Rough figures, taken from calculations and perturbed at random.

Turning to Ni2B (101) (I4/mcm) on top of BiScO3 (010) (Cc) (remark: this method failed a lab check: a barrier's change between two metals on one substrate), the approximate r2SCAN+rVV10 with HSE06 band edges p-type Schottky barrier amounts to about 2.86 eV.
This section concerns Pm-3m TmIn3(110) on I-42d AgInTe2(110) (remark: this method failed a lab check: a barrier's change between two metals on one substrate; 4f levels left out), whose p-type Schottky barrier in approximate r2SCAN+rVV10 with HSE06 band edges is 0.71 eV.
The approximate r2SCAN with HSE06 band edges prediction for the p-type Schottky barrier of the H-terminated diamond (111)/Cr3Ge interface (remark: this method failed its lab check) is about 0.21 eV.
For RuAl (110)/ML HfSe2 (remark: this method failed a lab check: a barrier's change between two contacts, against spectra), the p-type Schottky barrier at the approximate r2SCAN+rVV10 with HSE06 band edges level of theory is about 0.8 eV.
The predicted p-type Schottky barrier for the 4H-SiC (0001)/ScZn interface (remark: this method failed its lab check), using approximate r2SCAN with HSE06 band edges, is about 2.0 eV.
For the O-terminated diamond (111)/LaPb3 interface (remark: this method failed its lab check), approximate r2SCAN with HSE06 band edges gives the p-type Schottky barrier as about 1.08 eV.
Applied to the 4H-SiC (000-1)/YAs interface (remark: this method failed its lab check), approximate r2SCAN with HSE06 band edges gives the p-type Schottky barrier as 0.39 eV.
For the p-type Schottky barrier for Nb (110) (Im-3m) on top of Cu3AsS4 (010) (Pmn2_1) (remark: this method failed a lab check: a barrier's change between two metals on one substrate), the approximate r2SCAN+rVV10 with HSE06 band edges value is about 0.62 eV.
Question: For a largely disordered Hf3Pd electrode on a-Al2O3, with 7 interfacial O atoms per nm² (remark: a learned potential made the glass; doubtful), what is the p-type Schottky barrier in approximate r2SCAN with HSE06 band edges? Answer: 4.9 eV.
Using approximate r2SCAN+rVV10 with HSE06 band edges, we find that the p-type Schottky barrier for Cu (110)/ML PtTe2 (remark: this method failed a lab check: a barrier's change between two contacts, against spectra) is about 0.35 eV.
The p-type Schottky barrier that approximate r2SCAN with HSE06 band edges assigns to La on β-Ga2O3(001) (remark: this method failed its lab check) is about 4.3 eV.
The short answer is that the approximate r2SCAN with HSE06 band edges p-type Schottky barrier for Ni3Si on Si(111), with segregated In (remark: this method failed its lab check) is 0.83 eV.
For the p-type Schottky barrier for the ZnTe (110)/Ti interface (remark: this method failed a lab check: a barrier's change between two contacts on one III–V crystal; this method failed a lab check: a barrier's change between two nitrides or other such compounds on Si or Ge), the approximate r2SCAN with HSE06 band edges value is 0.9 eV.
For reference, the approximate r2SCAN with hybrid band edges Ev(4H-SiC) - Ev(Al0.7Hf0.3O1N0.43) for amorphous Al0.7Hf0.3O1N0.43 on 4H-SiC (remark: a learned potential made the glass) is 1.31 eV.
The approximate r2SCAN with HSE06 band edges data give the p-type Schottky barrier for LuSi on α-Ga2O3(0001) (remark: this method failed its lab check) as about 4.0 eV.
The approximate r2SCAN with HSE06 band edges p-type Schottky barrier for the AlGaN2 (0001)/VCoSi interface (remark: this method failed its lab check) is about 2.5 eV.
